Surrogate-model predictions

- tetragonal CuGaSe2(110) deposited on tetragonal MgSiAs2(110): estimated r2SCAN+rVV10 W_sep 0.72 J m-2
- P-3m1 PtS2(0001) on R-3m Bi2Te2S(0001): estimated r2SCAN+rVV10 W_sep 0.27 J m-2
- P6/mmm YB2(10-10) on P42/mnm MgF2(110): estimated r2SCAN+rVV10 (remark: this method failed a lab check: work of separation) W_sep 1.52 J m-2
- tetragonal NbTe4(100) deposited on tetragonal Y2Ge2O7(001): estimated r2SCAN+rVV10 (remark: this method failed a lab check: work of separation) W_sep 0.48 J m-2
- I4/mmm ZrH2(101) on P4mm BaTiO3(100): estimated r2SCAN+rVV10 (remark: this method failed a lab check: work of separation) W_sep 1.71 J m-2
- CaCu5-type YCo5(11-21) deposited on rhombohedral KNdS2(0001): estimated r2SCAN+rVV10 (remark: this method failed a lab check: work of separation) W_sep 0.51 J m-2
- hcp Os(0001) deposited on fcc Cu(110): estimated r2SCAN+rVV10 W_sep 3.84 J m-2
- MoSi2-type TaNi2(001) deposited on CaCu5-type YCo5(10-10): estimated r2SCAN+rVV10 W_sep 4.71 J m-2
- Pmmn Ag3Sn(021) on P63/mmc Zr(10-11): estimated r2SCAN+rVV10 W_sep 2.83 J m-2
- orthorhombic Co2Si(101) deposited on fcc Al(100): estimated r2SCAN+rVV10 W_sep 3.98 J m-2
- TiAl(101) on Co-ended CoSi(111) (FeSi structure): estimated r2SCAN+rVV10 (remark: this method has passed no lab check, and failed one on pairs that react) W_sep 3.53 J m-2
- rhombohedral PtTe(0001) deposited on trigonal SiTe2(10-10): estimated r2SCAN+rVV10 W_sep 0.33 J m-2
- C15 HfMo2(100) deposited on orthorhombic Ir2Si(001): estimated r2SCAN+rVV10 W_sep 5.23 J m-2
- P63/mmc Co(0001) on C2/m TaAs2(20-1): estimated r2SCAN+rVV10 W_sep 2.98 J m-2
- cubic Ir(100) deposited on hexagonal WB2(0001): estimated r2SCAN+rVV10 W_sep 7.24 J m-2
- interface between Ce(111) and Ta-terminated Ta2B(001) (CuAl2 structure): estimated r2SCAN+rVV10 (remark: this method has passed no lab check, and failed one on pairs that react) W_sep 3.13 J m-2
- hexagonal AgCoO2(10-10) deposited on tetragonal ZnSnP2(101): estimated r2SCAN+rVV10 W_sep 1.05 J m-2
- hexagonal AlB2(10-11) deposited on orthorhombic YSi(010): estimated r2SCAN+rVV10 W_sep 2.11 J m-2
- cubic ZrB12(110) deposited on cubic DyH2(110): estimated r2SCAN+rVV10 W_sep 3.29 J m-2
- kesterite Cu2ZnSnS4(100) deposited on tetragonal Sr3Ti2O7(001): estimated r2SCAN+rVV10 W_sep 0.41 J m-2
- fcc Ag(111) deposited on C15 MgCu2(111): estimated r2SCAN+rVV10 W_sep 2.7 J m-2
- CsCl-type YbIn(110) deposited on C49 ZrSi2(010): estimated r2SCAN+rVV10 W_sep 2.37 J m-2
- cubic BaF2(111) deposited on orthorhombic Sn2S3(001): estimated r2SCAN+rVV10 W_sep 0.3 J m-2
- orthorhombic YGe(010) deposited on 1T-PtTe2(0001): estimated r2SCAN+rVV10 W_sep 1.28 J m-2
- rhombohedral Ni3S2(21-31) deposited on orthorhombic AlGaN2(100) [wurtzite (11-20)]: estimated r2SCAN+rVV10 (remark: this method failed a lab check: work of separation) W_sep 0.83 J m-2
- body-centered tetragonal In(110) deposited on monoclinic Nb2Se(001): estimated r2SCAN+rVV10 W_sep 0.88 J m-2
- tetragonal ZnSiAs2(100) deposited on rhombohedral La4Ti3O12(10-14): estimated r2SCAN+rVV10 W_sep 1.22 J m-2
- orthorhombic ScGe2(010) deposited on hexagonal VP(10-10): estimated r2SCAN+rVV10 W_sep 2.1 J m-2
- Pm-3m Cu3Au(111) on R-3m Cs2O(0001): estimated r2SCAN+rVV10 (remark: this method failed a lab check: work of separation) W_sep 0.63 J m-2
- rhombohedral PdCoO2(0001) deposited on hexagonal Na3As(10-10): estimated r2SCAN+rVV10 (remark: this method failed a lab check: work of separation) W_sep 2.07 J m-2
- bcc Na(100) deposited on α-Ga(111): estimated r2SCAN+rVV10 W_sep 1.18 J m-2
- interface between Sb(0001) and TaN-terminated TaN(10−11) (tungsten carbide structure): estimated r2SCAN+rVV10 (remark: this method has passed no lab check, and failed one on pairs that react) W_sep 1.47 J m-2